Estimated by a model fitted to DFT

cubic SrO (100) on a PbFCl-type NdSF (001) substrate was studied in ML-estimated r2SCAN+rVV10, where its work of separation equals 0.51 J m-2.
Pm-3m TbZn(110) on P4/mbm Hf3Ge2(100) was studied in ML-estimated r2SCAN+rVV10, where its work of separation equals 2.69 J m-2.